Estimated by a model fitted to DFT

Formula & Theory & Remark & Work of separation W$_{sep}$ [J/m2] \\
\hline
Fm-3m TiN(100) on P4/nmm CuMnAs(001) & ML-r2SCAN+rVV10 & - & 1.95 \\
cubic C (111) deposited on rock-salt NaI (100) & ML-r2SCAN+rVV10 & - & 0.38 \\
cubic SrTiO$_{3}$ (100) deposited on defect chalcopyrite ZnAl$_{2}$Se$_{4}$ (001) & ML-r2SCAN+rVV10 & - & 1.52 \\
Pm-3m PrCd(100) on Cmcm Gd3NbO7(010) & ML-r2SCAN+rVV10 & this method failed a lab check: work of separation & 1.74 \\
Im-3m W(111) on P63/mmc SrAgP(0001) & ML-r2SCAN+rVV10 & this method failed a lab check: work of separation & 3.36 \\
cubic YSb (100) deposited on tetragonal Ta$_{2}$B (211) & ML-r2SCAN+rVV10 & - & 2.41 \\
C15 MgCu$_{2}$ (111) deposited on orthorhombic CrB (021) & ML-r2SCAN+rVV10 & - & 4.67 \\
cubic TaC (100) deposited on rhombohedral CuAlO$_{2}$ (01-12) & ML-r2SCAN+rVV10 & this method failed a lab check: work of separation & 0.87 \\
rhombohedral PdCoO$_{2}$ (0001) deposited on chalcopyrite AgAlTe$_{2}$ (110) & ML-r2SCAN+rVV10 & this method failed a lab check: work of separation & 2.54 \\
orthorhombic TcP$_{3}$ (100) deposited on monoclinic Ga$_{2}$Se$_{3}$ (010) & ML-r2SCAN+rVV10 & - & 0.86 \\
P63/mmc AuSn(0001) on P63/mmc Co(10-10) & ML-r2SCAN+rVV10 & - & 2.7 \\
Fm-3m NbN(100) on R-3 Y6WO12(01-12) & ML-r2SCAN+rVV10 & this method failed a lab check: work of separation & 1.71 \\
tetragonal NbP (001) deposited on orthorhombic PdSi (111) & ML-r2SCAN+rVV10 & - & 3.78 \\
tetragonal Nb$_{3}$Si$_{2}$ (111) deposited on tetragonal TiAl (101) & ML-r2SCAN+rVV10 & - & 3.68 \\
rhombohedral BaTiF$_{6}$ (01-12) deposited on zinc-blende ZnTe (110) & ML-r2SCAN+rVV10 & - & 0.21 \\
P4/mbm V3B2(110) on P63/mmc Ta3AlC2(0001) & ML-r2SCAN+rVV10 & - & 6 \\
CoAl (110)/Ga$_{2}$O$_{3}$ (11−20) (corundum type) & ML-r2SCAN+rVV10 & this method failed a lab check: a work of adhesion's change between two substrates & 2.02 \\
Fm-3m KF(100) on R-3m B6O(01-12) & ML-r2SCAN+rVV10 & - & 0.95 \\
ε-GaSe (0001) deposited on cubic BP (111)A & ML-r2SCAN+rVV10 & - & 0.3 \\
monoclinic NbSb$_{2}$ (10-1) deposited on tetragonal HfO$_{2}$ (101) & ML-r2SCAN+rVV10 & this method failed a lab check: work of separation & 0.44 \\
cubic ScAuSn (110) deposited on cubic Si (100) & ML-r2SCAN+rVV10 & - & 2.31 \\
tetragonal Y$_{2}$Ge$_{2}$O$_{7}$ (001) deposited on rock-salt MgO (100) & ML-r2SCAN+rVV10 & - & 0.95 \\
fcc Co (111) deposited on hexagonal Sc$_{5}$Si$_{3}$ (0001) & ML-r2SCAN+rVV10 & - & 3.41 \\
fcc Pt (111) deposited on hexagonal Mg (0001) & ML-r2SCAN+rVV10 & - & 3.74 \\
P63/mmc NiSb(0001) on Fm-3m PbTe(111) & ML-r2SCAN+rVV10 & this method failed a lab check: work of separation & 1.58 \\
tetragonal WSi$_{2}$ (101) deposited on cubic KBr (100) & ML-r2SCAN+rVV10 & this method failed a lab check: work of separation & 0.35 \\
cubic ZrN (100) deposited on fcc Cu (110) & ML-r2SCAN+rVV10 & - & 2.18 \\
fcc Cu (100) deposited on rhombohedral ZnTiO$_{3}$ (0001) & ML-r2SCAN+rVV10 & this method failed a lab check: work of separation & 1.31 \\
monoclinic CoGe (110) deposited on orthorhombic Ti$_{9}$Se$_{2}$ (010) & ML-r2SCAN+rVV10 & - & 2.76 \\
hexagonal Ta$_{4}$AlC$_{3}$ (0001) deposited on orthorhombic Li$_{2}$PdO$_{2}$ (001) & ML-r2SCAN+rVV10 & this method failed a lab check: work of separation & 2.7 \\
tetragonal InGaAs$_{2}$ (100) [zincblende (110)] deposited on cubic CuI (110) & ML-r2SCAN+rVV10 & - & 0.9 \\
Cmcm ScGe2(021) on Fm-3m K2Se(110) & ML-r2SCAN+rVV10 & this method failed a lab check: work of separation & 0.61 \\